formula  theory  shortest distance across [Å]
I-42d AgGaS2(101) on P42/mnm SnO2(101)  ML-r²SCAN+rVV10  1.86
P4/nmm CuMnAs(100)/P2₁/c GeS₂(001) junction  ML-r²SCAN+rVV10  2.26
P-6m2 MoP(10-11) on I41/amd YVO4(100)  ML-r²SCAN+rVV10  2.07
Pmmm KAuO₂(011)/Fd3̄m Fe₃O₄(100) junction  ML-r²SCAN+rVV10  1.91
I4/mmm ZrH2(101) on P42/mnm MgF2(100)  ML-r²SCAN+rVV10  2.13
I4̄2d AgInSe₂(101)/Cmce P(010) junction  ML-r²SCAN+rVV10  2.85
I-42d CuGaS2(101) on I41/a CaWO4(001)  ML-r²SCAN+rVV10  1.98
I4₁md NbAs(101)/P6/mmm YSi₂(101̄1) junction  ML-r²SCAN+rVV10  2.35
Fm3̄m LaH₂(110)/Imma Zn₂SnO₄(010) [spinel (110)] junction  ML-r²SCAN+rVV10  2.06
Pnnm CuSe₂(101)/I4₁md NbAs(001) junction  ML-r²SCAN+rVV10  2.53
Fm3̄m KBr(100)/Pn3̄m Ag₂O(100) junction  ML-r²SCAN+rVV10  2.57
R3̄m Bi₃Se₄(0001)/P6₃/mmc Ti(101̄1) junction  ML-r²SCAN+rVV10  2.47